compound, space group, case, functional, result
CaMgPO3N, Pnma, (001) surface, ML-r²SCAN, ionization potential 5.21 eV
CdIn27As27I, R3, -, ML-HSEsol, energy of formation -0.30 eV per atom